Wherever a method is named below, the value is a machine-learned estimate of what it would give, not a calculation or measurement. Some random noise has been added.

With the ML-predicted HSE06 functional, the binding energy (positive if they attract) (between neutral defects) for Cr replacing Ga complexed with Se replacing As in As1 Ga1 works out to about 0.5 eV.
The segregation energy (energy change on moving the dopant from inside the semiconductor to its most stable interface site) obtained with ML-predicted r2SCAN for substitutional beryllium on the Si site at the Si(111) face beneath a layer of Cd (remark: an idealized interface) is -0.99 eV.
System: Ru(0001) on MgGa₂O₄(001) (spinel type) with boron at an areal density of 3.6 nm^-2 between them (remark: this method failed a lab check: a work of adhesion's change between two substrates); functional: ML-predicted r2SCAN+rVV10; interfacial work of separation (both surfaces relaxed, impurity retained by the one that binds it more strongly): 2.0 J/m2.
Estimated binding energy for neutral pair from neutral constituents (isolated defects minus complex) for Sn incorporated on the La sublattice complexed with Sc incorporated on the La sublattice in A-La₂O₃ (ML-predicted HSE06): 0.6 eV.
What does ML-predicted HSE06 give for the Eb for neutral pair from neutral constituents (positive means attraction) of an Au interstitial neighboring Mo substituting for Hf in hafnon (hafnium silicate)? 1.12 eV.
With ML-predicted HSE06, the attachment energy (one extra neutral interstitial joining a neutral cluster, positive if bound) for diamond cubic Si (Fd-3m) containing nitrogen at an interstitial site attached to the B4V cluster is about 1.98 eV.
Going by ML-predicted HSE06, the attachment energy (one extra neutral interstitial joining a neutral cluster, positive if bound) for an interstitial chlorine atom trapped by the dopant-decorated vacancy Si2V in diamond-cubic Ge (Fd3̄m) should be 3.3 eV.
For an interface between Ru₂Si and Ge(110) containing substitutional carbon on the Ge site (remark: an idealized interface), we find the ML-predicted r2SCAN best-site segregation energy to be about -0.85 eV.
Q: What is the ML-predicted HSE06 E_bind (isolated defects minus complex) for neutral pair from neutral constituents for substitutional sulfur on the fluorine site complexed with substitutional arsenic on the fluorine site in calcium fluoride (Fm-3m)? A: 3.0 eV.
Question: For H at the As position paired with interstitial Mo in CuAu-I ordered InGaAs₂ (an ordered alloy), what is the binding energy for neutral defects (positive = bound) in ML-predicted HSE06? Answer: 1.4 eV.
Note on ScNi on Si(100) with an extra copper atom between lattice sites at the interface (remark: an idealized interface): dopant segregation energy (positive if the dopant prefers the semiconductor interior to every interface site) with ML-predicted r2SCAN is -2.8 eV.
